Machine-learning estimates for possibly hypothetical materials

| compound | symmetry | functional | remark | result |
|---|---|---|---|---|
| orthorhombic TiRhLiO$_{4}$ | Imma | ML-PBEsol+U | - | ε$_{inf}$ 6.29 |
| interface of InAs$_{1-x}$P$_{x}$ (x = 0.5625) with GaAs grown on AlP(110) | - | ML-HSE06 + SOC | this method failed a lab check | CBO (GaAs relative to InAs$_{0.4375}$P$_{0.5625}$) 0.64 eV |